| formula | theory | remark | work of separation (WoS) [J m-2] |
|---|---|---|---|
| interface between In(101) and Ti2N(110) | ML-r²SCAN+rVV10 | this method failed a lab check | 2.59 |
| Tl(0001) on Nb-ended NbB2(0001) (aluminium diboride structure) | ML-r²SCAN+rVV10 | this method failed a lab check | 2.41 |
| CuZn(110) on K-ended KMgF3(001) (cubic perovskite structure) | ML-r²SCAN+rVV10 | this method failed a lab check | 0.28 |
| interface between Al(111) and MoSi-ended Mo5Si3(110) | ML-r²SCAN+rVV10 | this method failed a lab check | 3.30 |
| interface between NiAl(110) and SrVO3(110) | ML-r²SCAN+rVV10 | this method failed a lab check | 1.22 |
| interface between Pb(111) and HfN(110) | ML-r²SCAN+rVV10 | this method failed a lab check | 1.91 |
| interface between Au(001) and ZrC(001) | ML-r²SCAN+rVV10 | this method failed a lab check | 2.20 |
| CuPd(110) on HfN(001) (rock salt structure) | ML-r²SCAN+rVV10 | this method failed a lab check | 3.37 |
| interface between Ba(110) and YF3(001) | ML-r²SCAN+rVV10 | this method failed a lab check | 0.82 |
| Pd(111) on Sr-ended SrHfO3(101) (orthorhombic perovskite structure) | ML-r²SCAN+rVV10 | this method failed a lab check | 1.17 |
| Ru(0001) on CaZrO3(001) (orthorhombic perovskite structure) | ML-r²SCAN+rVV10 | this method failed a lab check | 1.63 |
| interface between Rh(001) and TiC(001) | ML-r²SCAN+rVV10 | this method failed a lab check | 3.97 |